Estimates, from a fitted model

Columns: ML-estimated modulus of elasticity [GPa]; ML-estimated thermal conductivity [W m⁻¹ K⁻¹]; ML-estimated bulk modulus [GPa]; ML-estimated volume per atom [Å³]
LaN₃ = 90 5.7 72 15.34
CrH6C5N8 = 30 3.09 20.4 11.88
Hf₀.₁₇Ti₀.₈₃ = 120 17.5 103 18.41
Cr₂B₄Mo = 460 31.3 263 8.62
SiNi₄ (P4/nmm) = 220 27.7 203 10.82
B4In9 = 65 34.0 66 19.19
Ti0.94Si0.06 = 140 11.9 110 17.11
Ti₀.₈₄Mo₀.₁₆C = 480 27.5 254 10.32
Mn₀.₁₄Fe₁.₈₆YB₂ = 210 18.9 126 12.04
Ti₀.₈₈Si₀.₁₂ = 160 9.1 115 16.73
Pr2MgSn2 = 90 6.9 57 28.3
HoCd₆ = 80 36.4 62 22.4
Li5Al3F14 = 90 5.1 59 10.11
Sm2CaAl1.99Ga0.01O7 = 260 3.16 172 11.18
ScAgP2H2O8 = 68 1.31 66 11.45
Fe2AsC = 190 11.4 168 10.91